Bi2B4O9 (100) surface (Pbam) | ML-DFT (r2SCAN) | ionization energy 5.32 eV
K3PO3S (R3c) | ML-DFT (r2SCAN) | estimated band gap 4.39 eV